Formula	Space group	Theory	Elastic constant (C13) [GPa]
GeMgS$_{3}$	C2/m, monoclinic	ML-r²SCAN	18
NbAsO5	P4/nmm	ML-r²SCAN	71